Properties predicted by machine learning for real and hypothetical materials (not first-principles results):

Ta₂Ni₉Zn in P4/mmm, tetragonal
functional: ML-DFT (r2SCAN)
K/G: 2.08

ZnCo₂O₆ in P-1, triclinic
functional: ML-DFT (r2SCAN)
K/G: 2.08

Ta₄AsAg₃ in P4/mmm, tetragonal
functional: ML-DFT (r2SCAN)
K/G: 3.24

MgNiPtZn in I-4m2, tetragonal
functional: ML-DFT (r2SCAN)
K/G: 2.46